formula & theory & interfacial energy per unit area (γ_int) [J m-2] \\
\hline
CaAu5/CdZnTe2(110) contact & ML-r2SCAN & -0.03 \\
Mo3Si/β-Ga2O3(100) contact & ML-r2SCAN & 1.31 \\
SrSi/GaAs(001) contact & ML-r2SCAN & -0.66 \\
Pd2Ge on diamond(110) & ML-r2SCAN & 4.79 \\
HfIr3/GaSb(001) contact & ML-r2SCAN & 0.87 \\
Au5Sn/AlN(10-10) contact & ML-r2SCAN & 1.48 \\
YSb/ZnO(000-1) contact & ML-r2SCAN & -2.48 \\
ScPt3/O-terminated diamond(001) contact & ML-r2SCAN & -2.36 \\
PdGa5/Si(110) contact, with segregated In & ML-r2SCAN & 0.63 \\
ZrGa2/AlN(0001) contact & ML-r2SCAN & 2.09 \\
PtBi/AlN(000-1) contact & ML-r2SCAN & 2.02 \\
Ta/ZnSe(110) contact & ML-r2SCAN & 0.49 \\
IrGe/ZnO(000-1) contact & ML-r2SCAN & 1.35 \\
Ni2In3/Ga2AsP(001) contact & ML-r2SCAN & 0.93 \\
LaPb3/CdTe(110) contact & ML-r2SCAN & -0.39 \\
NiSb/6H-SiC(0001) contact & ML-r2SCAN & 1.56 \\